# Learned estimates of DFT results for known or invented materials

| crystal | space group | system | method | remark | result |
|---|---|---|---|---|---|
| Ru₃Ga₂Zn₂La₂Ba | P3m1 | - | ML-DFT-r2SCAN | - | free-carrier plasma frequency 3.01 eV |
| BaSrGdTaO6 | C2/m | - | ML-r²SCAN+U and HSE06 | - | high-frequency relative permittivity 4.01 |
| Sc₂MnKO₇ | C2 | - | ML-r²SCAN+U | - | me* 5.0 m0 |
| BiSiScO₅ | P3₁ | (10-10)-oriented surface | ML-DFT-r2SCAN | - | surface energy per unit area 0.92 J/m^2 |
| ThRb₂F₆ | P-62m | - | ML-DFT-r2SCAN | - | me* 2.73 m0 |
| Ga₃ZnTi₅ | P6₃/mcm | (10-10)-oriented surface | ML-DFT-r2SCAN | - | E_ads of CO (r2SCAN) -3.13 eV |
| orthorhombic Sr₂Si (100) on top of cubic SrF₂ (111) | - | - | ML-r²SCAN+rVV10 with HSE06 band edges | - | valence band offset of Sr₂Si with respect to SrF₂ 6.98 eV |
| Ga₂SeS₂ | I4₁md | point defect N_S | ML-DFT-HSE06 | further charges may be stable | acceptor ionization energy (0/-) 0.94 eV |